Output of a DFT surrogate for materials that may not exist (not first-principles results)

When melt-quenched amorphous Hf/Zn-doped SnO2 (8 cation % Hf and 4 cation % Zn) is calculated with ML-r²SCAN+rVV10 (remark: a learned potential made the glass), the Young modulus is 130 GPa. When Ge2NbO14Sc3Sr3 [P321] is calculated with ML-HSE, the electronic dielectric constant is 3.44. When a dilute Ba solute in Pt is calculated with ML-r²SCAN, the ΔH_sol (elemental solute reference) is 1.43 eV. We ran ML-r²SCAN+U+rVV10 on F6KRb2U [P21/c] and found that its conduction-band effective mass is 0.50 mₑ. When a (112)-oriented surface of BaGe2Mg2Pd4 [P4/mmm] is calculated with ML-r²SCAN, the specific surface energy is 0.90 J m⁻². We ran ML-r²SCAN on AuInS [P21/c] and found that its hole mass is 0.42 mₑ. When F replacing Se in AsBaSe3 [P21/c] is calculated with ML-HSE (remark: further charges may be stable), the transition level ε(+/0) measured from the VBM is 0.96 eV. When FrAl2TlCr4O16 [P2] (at 300 K) is calculated with ML-r²SCAN, the isotopically pure lattice thermal conductivity is 0.86 W/(m·K). We ran ML-r²SCAN on Cu4IrMg2Pd4Rh [R-3m] and found that its ΔE_f is -0.22 eV/atom. When BaF5Ga [P3m1] is calculated with ML-r²SCAN, the ΔE_f is -3.49 eV/atom. When the LaBi(100)/LiF(100) interface is calculated with ML-r²SCAN+rVV10 (remark: this method failed a lab check), the interface separation energy is 0.32 J m⁻². We ran ML-r²SCAN and HSE06 on BaAuO2(O2) [P-1] and found that its static relative permittivity is 9.3. We ran ML-r²SCAN on a neutral missing Ru atom in Ge4InRu3 [Pmmm] (Ru-rich limit) and found that its formation energy E_f is 1.03 eV. We ran ML-HSE06+SOC on AlGaAs (Al fraction 0.125)/InAsP (P fraction 0.9375), pseudomorphic on Si0.25Ge0.75(001) (remark: this method failed a lab check) and found that its conduction band lineup (InAs0.0625P0.9375 measured from Al0.125Ga0.875As) is -0.25 eV. When the Ta(100)/ScCl3(0001) interface is calculated with ML-r²SCAN+rVV10 with HSE06 band edges (remark: this method failed a lab check), the Schottky barrier Φ_n is 0.73 eV. When BaBeGeO4 [P63] is calculated with ML-HSE, the electronic dielectric constant is 3.01. We ran ML-r²SCAN+rVV10 on Bi2InIr3 [C2/m] and found that its G is 44.3 GPa. We ran an ML model of a dielectric-dependent hybrid+SOC on SrZr0.75Ti0.25O3/PbHfO3, pseudomorphic on SrTiO3(001) (remark: this method failed a lab check) and found that its valence band lineup (SrZr0.75Ti0.25O3 measured from PbHfO3) is -1.11 eV. When the (10-1) surface of TlAlGeS3 [P21/m] is calculated with ML-r²SCAN, the VBM depth below vacuum is 4.42 eV. We ran ML-r²SCAN on melt-quenched amorphous (Ge0.93Ti0.07)O2 (remark: a learned potential made the glass) and found that its estimated energy gap including band tails is 3.80 eV. We ran ML-r²SCAN on Pt5Zn [Amm2] and found that its ΔE_f is -0.19 eV/atom. When BrCe2Cl3H2 [P3m1] is calculated with ML-r²SCAN+rVV10, the conduction-band effective mass is 35 mₑ. We ran ML-r²SCAN on a (010)-oriented surface of AlC2Ca [P-1] and found that its specific surface energy is 1.04 J m⁻². When TeO2(100) covered by BaF2(111) is calculated with ML-r²SCAN+rVV10 with HSE06 band edges, the valence band lineup (BaF2 measured from TeO2) is -2.48 eV. When the interface between RhSi and c-BN(110) is calculated with ML-r²SCAN with HSE06 band edges (remark: this method failed a lab check), the Schottky barrier Φ_n is 2.79 eV. We ran ML-r²SCAN on ZnRhF7 [C2/m] and found that its ΔE_f is -1.88 eV/atom. We ran ML-r²SCAN+rVV10 with HSE06 band edges on a S antisite on the Te site in S3TeZn4 [Cc] (under the most favorable growth conditions for the defect) (remark: further charges may be stable) and found that its defect formation energy at mid-gap is -0.10 eV. When the Co2FeAl(100)/KNdTe2(10-11) interface, lattice match 2 is calculated with ML-r²SCAN+rVV10 with HSE06 band edges (remark: this method failed a lab check; 4f levels left out), the Schottky barrier Φ_n is 0.44 eV. We ran ML-HSE06 on a learned potential's paths on O migration by the vacancy mechanism in CuIn2TiO6 [P-6m2] (charge: -2, path: the easiest) and found that its E_m is 0.65 eV. When the TiAl(101)/ScAl3N4(010) [wurtzite (11-20)] interface is calculated with ML-r²SCAN+rVV10 with HSE06 band edges (remark: this method failed a lab check), the Schottky barrier Φ_n is 2.02 eV. We ran ML-r²SCAN+rVV10 on melt-quenched amorphous Ga/Si-doped La2O3 (6 cation % Ga and 4 cation % Si) (remark: a learned potential made the glass) and found that its mass density ρ_m is 6.08 g cm⁻³. We ran ML-HSE on Ti6Zn7TeO22 [Cc] and found that its ΔE_f is -2.26 eV/atom.